# A fitted model's guesses for materials that may not exist (not calculations)

When Pb5Se7 (P21/m) is calculated with ML-r2SCAN meta-GGA, the electronic permittivity by r2SCAN is 13.1. We ran ML-r2SCAN meta-GGA on K10Rb20Se12S3 (R3) and found that its electronic permittivity by r2SCAN is 3.24. When calcium orthostannate (Cmce) is calculated with ML-HSE06 hybrid DFT, the electronic permittivity is 3.45. We ran ML-r2SCAN+U and HSE06 on FeV2SeO8 (P-1) and found that its electronic permittivity is 4.60. We ran ML-r2SCAN meta-GGA on Y2CaAlBO7 (P-1) and found that its electronic permittivity by r2SCAN is 3.50. We ran ML-r2SCAN meta-GGA on ScSb3O6(VO4)2 (R-3m) and found that its electronic permittivity by r2SCAN is 3.66. We ran ML-r2SCAN meta-GGA on HAs2PO6 (P21/c) and found that its electronic permittivity by r2SCAN is 3.00. We ran ML-r2SCANh on NdMg3In2CuO8 (P63/m) and found that its electronic permittivity is 3.91. When ordered Cd0.125Zn0.875O2 (R-3) is calculated with ML-r2SCAN meta-GGA, the electronic permittivity by r2SCAN is 4.19. We ran ML-r2SCAN meta-GGA on Cs2Zn3O4 (C2/c) and found that its electronic permittivity is 3.83. We ran ML-r2SCAN meta-GGA on ordered Mg0.9375Cd0.0625O (P4/mmm) and found that its electronic permittivity is 3.14. When C3H5CuN4S (P21/c) is calculated with ML-r2SCAN meta-GGA, the electronic permittivity by r2SCAN is 3.35. When ordered K2AuSb0.5P0.5 (P-1) is calculated with ML-r2SCAN meta-GGA, the electronic permittivity by r2SCAN is 6.79. We ran ML-r2SCAN meta-GGA on Ba2Cu2ZrSe5 (C2/m) and found that its electronic permittivity by r2SCAN is 9.2. When RbCu2TaTe4 (Pma2) is calculated with ML-HSEsol, the electronic permittivity is 6.36. When Ga3Te2S (C2/m) is calculated with ML-r2SCAN meta-GGA, the electronic permittivity by r2SCAN is 7.64. We ran ML-r2SCAN meta-GGA on Cd3MgTe4 (P-43m) and found that its electronic permittivity by r2SCAN is 6.69. When ScNb2O6 (P-1) is calculated with ML-HSE06, on the structure from r2SCAN+U, the electronic permittivity in HSE06 is 5.92. When AuScO2 (R-3m) is calculated with ML-r2SCAN meta-GGA, the electronic permittivity by r2SCAN is 6.57. When WTiO5 (Pnma) is calculated with ML-r2SCAN meta-GGA, the electronic permittivity is 4.66. When ordered In0.875Ga0.125P (F-43m) is calculated with ML-HSE06 hybrid DFT, the electronic permittivity is 9.1. When bismuth orthoborate (R3m) is calculated with ML-HSE06 hybrid DFT, the electronic permittivity is 4.14. When Al2Hg7Pd7CO15 (C2221) is calculated with ML-r2SCAN meta-GGA, the electronic permittivity is 7.57. When PrRhS3 (Pnma) is calculated with ML-r2SCAN meta-GGA, the electronic permittivity by r2SCAN is 13.0. When In2P2O7 (P21/c) is calculated with ML-r2SCAN meta-GGA, the electronic permittivity is 3.20. We ran ML-HSE06 hybrid DFT on YVSi2O6 (Pmn21) and found that its electronic permittivity is 3.64. We ran ML-r2SCAN meta-GGA on AgSrCdInSe4 (I-4) and found that its electronic permittivity by r2SCAN is 6.65. When Tl2SnZrTe4 (I-42m) is calculated with ML-HSE06 hybrid DFT, the electronic permittivity is 12.3. When Ca5Ta4O15 (P-3m1) is calculated with ML-r2SCAN and HSE06, the electronic permittivity is 4.05. We ran ML-r2SCAN meta-GGA on AlZnInSiAs2P2 (Pc) and found that its electronic permittivity is 9.6. We ran ML-HSE06 hybrid DFT on Bi2MnMoO6 (P1) and found that its electronic permittivity is 6.35. When Ba2CuMoO6 (C2) is calculated with ML-r2SCAN meta-GGA, the electronic permittivity is 5.41.